Rough figures, taken from calculations and perturbed at random.

We consider Geᵢ diffusion in silica (P3₂21, no. 154, α-quartz, q=+2), for which the approximate r²SCAN ΔEm ([0 0 1] direction) is 0.30 eV.
What does approximate HSE06+SOC give for the CBO (In₀.₄₃₇₅Ga₀.₅₆₂₅As relative to GaAs₀.₅₆₂₅Sb₀.₄₃₇₅) of the junction between GaAsSb (43.75% Sb) and InGaAs (43.75% In) on a (001) In₀.₄₃₇₅Ga₀.₅₆₂₅As substrate? -0.13 eV.
Result for Zrᵢ diffusion in molybdenum disulfide (P6₃/mmc, no. 194, bulk 2H, q=0) (remark: In r2SCAN a form with the displaced host atom further from the guest, or the host further rearranged, lies up to 0.3 eV below the lowest compact form), approximate r²SCAN level, upper-bound estimate of the three-dimensional migration energy barrier: 2.61 eV.
We consider Brᵢ diffusion in zinc sulfide (F4̄3m, no. 216, zinc-blende, q=+1), for which the approximate r²SCAN energy barrier for three-dimensional migration is about 1.10 eV.
In the approximate r2SCAN (VASP, relaxed) description of sample 15 of an amorphous Ti₀.₅₀(Si,Ge)0.50 contact to Si₀.₅Ge₀.₅ with B inserted in a void within the film (site 1, without neighbours), the electron injection barrier shift is 0.0 eV.
The most negative segregation energy that approximate r²SCAN assigns to C dissolved in Ru at 400 K is -1.85 eV.
Note on C on O's site next to Mg on In's site in bixbyite In2O3 (Ia-3) (remark: C_O–Mg_In(+3) has rearranged away from the named sites): binding energy of the complex (positive if bound) for neutral pair from neutral constituents with approximate HSE06 is about 2.65 eV.
For the junction between MgS₀.₂₅Se₀.₆₂₅Te₀.₁₂₅ and MgS₀.₁₂₅Se₀.₇₅Te₀.₁₂₅ on a (001) InP substrate, we find the approximate HSE06+SOC CBO (MgS₀.₁₂₅Se₀.₇₅Te₀.₁₂₅ relative to MgS₀.₂₅Se₀.₆₂₅Te₀.₁₂₅) to be 0.2 eV.
What does approximate HSE06+SOC give for the VBO (Si₀.₁₅₆₂₅Ge₀.₈₄₃₇₅ relative to Si₀.₂₈₁₂₅Ge₀.₇₁₈₇₅) of Si0.15625Ge0.84375/Si0.28125Ge0.71875 on Si0.28125Ge0.71875(110)? about 0.2 eV.
With approximate r²SCAN, the (1-/0) thermodynamic transition level above the valence band edge for a pair made of O-site N and Zr-site Ta (NO–TaZr) in monoclinic zirconia (P2₁/c, no. 14) is about 4.15 eV.
Going by approximate r²SCAN, the ΔEm ([0 0 1] direction) for Auᵢ diffusion in disilicon dinitride oxide (Cmc2₁, no. 36, orthorhombic, q=-1) should be about 0.7 eV.
Approximate r2SCAN+rVV10 with HSE06 band edges | zirconium diselenide/palladium diselenide bilayer (remark: this method failed a lab check: barrier for holes) | VBO (PdSe₂ relative to ZrSe₂) | about 0.09 eV
For the binding energy of the complex (positive if bound) for EF at the CBM of Mo on W's site next to a vacancy of W in 2H-WS2 (P63/mmc) (remark: Mo_W–v_W(-3) may not be converged; v_W(-3) may not be converged), approximate HSE06 yields 0.16 eV.
If you need the ΔEm ([0 0 1] direction) for the Ge–vacancy pair moving on the Ti sublattice in titanium dioxide (P4₂/mnm, no. 136, rutile, q=-4), approximate HSE06 gives 1.7 eV.
The short answer is that the approximate HSE06 energy barrier for three-dimensional migration for Fᵢ diffusion in silicon carbide (F4̄3m, no. 216, 3C, q=-1) (remark: At the lowest form or the saddle a carrier is only weakly bound, and spreads over much of the supercell; At the highest saddle the closed shell isn't the lowest electronic state) is 2.96 eV.
The table lists the approximate HSE06 binding energy of the complex (positive if bound) for neutral pair from neutral constituents for an oxygen divacancy (VO–VO) in IGZO (P2/m, no. 10, ordered alloy) as about 0.1 eV.
The predicted ΦBn for a film of dinickel silicide on silicon(110), with P segregated at the interface (remark: this method failed its lab check), using approximate r2SCAN with HSE06 band edges, is 0.4 eV.
The approximate r²SCAN impurity segregation energy (interface minus bulk In₀.₅Al₀.₅As) for interfacial Sn occupying Al or In lattice sites in the In₀.₅Al₀.₅As/InP(001) heterostructure (2D concentration of 1.43×10¹⁴ atoms per cm²) is -0.06 eV.
